Machine-learning estimates (not first-principles results).

Calculations on the (130) facet of Mg2Sr2Ba (Cmcm) with ML-r2SCAN meta-GGA yield a surface energy γ of 0.45 J/m².
With ML-r²SCAN+U, we obtain for the (100) facet of CrNaCs2F6 (Fm-3m) a surface energy γ of 0.40 J/m².
With ML-r2SCAN meta-GGA, we obtain for the (11-20) facet of Mo6YTe8 (R-3) a surface energy γ of 0.40 J/m².
With ML-r²SCAN+U, we obtain for the (11-20) surface of FeF3 (R-3c) a surface energy γ of 0.77 J/m².
Calculations on the (100) surface of Bi5Ru2O12 (C2/m) with ML-r²SCAN+rVV10 yield a surface energy γ of 0.55 J/m².
Calculations on the (0001) facet of Pd6La2Si (R-3m) with ML-r²SCAN+rVV10 yield a surface energy γ of 1.41 J/m².
Calculations on the (1-10) facet of EuLiP3O9 (P-1) with ML-r2SCAN meta-GGA yield a surface energy γ of 0.44 J/m².
With ML-r2SCAN meta-GGA, we obtain for the (102) facet of FeCaN (P42/mmc) a surface energy γ of 1.38 J/m².
With ML-r2SCAN meta-GGA, we obtain for the (10-1) facet of Cu5Rh (C2/m) a surface energy γ of 1.78 J/m².
Calculations on the (01-11) surface of Ga2Se3 (P-3m1) with ML-r²SCAN+rVV10 yield a surface energy γ of 0.23 J/m².
With ML-r2SCAN meta-GGA, we obtain for the (20-21) facet of Ti5CN4 (P-6m2) a surface energy γ of 2.35 J/m².
With ML-r2SCAN meta-GGA, we obtain for the (015) facet of Sn2Rh8Ti (Immm) a surface energy γ of 1.89 J/m².